Estimates for ideal, clean interfaces

Crystal	Method	Remark	Work of separation [J/m²]
Al(111) [Fm-3m] with a NdCd(111) [Pm-3m] overlayer	surrogate r2SCAN+rVV10	-	2.1
P-3m1 NiTe2(0001) on I4/mmm VNi3(001)	surrogate r2SCAN+rVV10	-	2.55
SrBiO3(011) [P21/c] with a Ti2O(0001) [P-3m1] overlayer	surrogate r2SCAN+rVV10	this method failed a lab check: work of separation	5.25
La(001) on LaInO3(010) (orthorhombic perovskite structure)	surrogate r2SCAN+rVV10	this method failed a lab check: a work of adhesion's change between two substrates	3.94
Ba2ZrO4(001) [I4/mmm] with a ZnAl2Te4(100) [I-4] overlayer	surrogate r2SCAN+rVV10	-	0.28
Pm-3m PrCd(110) on Pm-3m LaSn3(110)	surrogate r2SCAN+rVV10	-	1.79
P63/mmc Cd(0001) on P-3m1 Ge2As2Te5(0001)	surrogate r2SCAN+rVV10	this method failed a lab check: work of separation	0.51
SiO2(100) [I-42d] with a HfH2(112) [I4/mmm] overlayer	surrogate r2SCAN+rVV10	this method failed a lab check: work of separation	2.5
Ca4As2O(101) [I4/mmm] with a CaMg2As2(10-11) [P-3m1] overlayer	surrogate r2SCAN+rVV10	-	1.38
P6/mmm VB2(10-12) on R-3c Ni3C(10-14)	surrogate r2SCAN+rVV10	-	4.63
Bi2Se3(0001) [R-3m] with a PbBr2(001) [Pnma] overlayer	surrogate r2SCAN+rVV10	-	0.19
P63/mmc TlInS2(0001) on R3m InSe(0001)	surrogate r2SCAN+rVV10	-	0.22